Approximate values from a learned model for real and hypothetical materials (not simulated directly)

ML-r2SCAN+rVV10 run on LaSnAu2Bi4 in P4mm finished: resistivity × MFP, worst axis = 45.6 ×10⁻¹⁶ Ω m²
ML-DFT (r2SCAN) run on Zr5Fe3Co7 in P-3m1 finished: R(633 nm) = 58.5 %
ML-DFT (r2SCAN) run on orthorhombic Ti4Gd3 in No. 71 finished: mean atomic volume = 24.8 Å³/atom
ML-DFT (r2SCAN) run on Rb2VTe3O12 in R-3m finished: Weiss temperature θW = -24 K